# Learned estimates of DFT results for possibly hypothetical materials (not simulated directly)

According to ML-r2SCAN+rVV10, Cs2PbI4 (space group C2/m) has a conduction-band effective mass of 0.54 m_0. According to ML-HSE06 with spin-orbit coupling where it matters, over all directions, Be2Sn2AsP3 (space group C2) has a conduction-band effective mass of 0.37 m_0. At the ML-r2SCAN level, KCsAgF6 (space group C2) shows a conduction-band effective mass of 24.5 m_0. According to ML-r2SCAN, Mg4Be3Zn2Si9As18 (space group I4/m) has a conduction-band effective mass of 0.42 m_0. According to ML-r2SCAN, CdCuO2 (space group Cmcm) has a conduction-band effective mass of 0.99 m_0. According to ML-r2SCAN, BeAl4S7 (space group Cc) has a conduction-band effective mass of 0.52 m_0. At the ML-r2SCAN level, ZnGa10O16 (space group R3m) shows a conduction-band effective mass of 0.264 m_0. At the ML-r2SCAN+rVV10 level, BeZnSn2As4 (space group I-4) shows a conduction-band effective mass of 0.119 m_0. At the ML-HSE06 level, AlInFeSnO6 (space group P-1) shows a conduction-band effective mass of 0.33 m_0. According to ML-r2SCAN, Ca5PuO6 (space group C2/m) has a conduction-band effective mass of 2.8 m_0. At the ML-r2SCAN+rVV10 level, C18H14Cl2O5 (space group Cmc2_1) shows a conduction-band effective mass of 8.6 m_0. At the ML-r2SCAN+rVV10 level, C2H5FAg (space group Pbca) shows a conduction-band effective mass of 0.95 m_0. At the ML-r2SCAN+rVV10 level, Pb2EuBr6 (space group P-4n2) shows a conduction-band effective mass of 0.52 m_0. At the ML-r2SCAN+rVV10 level, K2SeI4 (space group I4/mmm) shows a conduction-band effective mass of 0.49 m_0. According to ML-r2SCAN+rVV10, LiB2N2O11 (space group P2_1/c) has a conduction-band effective mass of 21.3 m_0. At the ML-r2SCAN+rVV10 level, MnH26C21N6O10 (space group P-42m) shows a conduction-band effective mass of 6.6 m_0.